# Estimates from a network trained on simulations for possibly hypothetical materials (not calculations)

formula	space group	system	method	E_vac − E_F [eV]
Fe8 O6 Sr1	P2/m	(102) face	ML-DFT-r2SCAN	3.49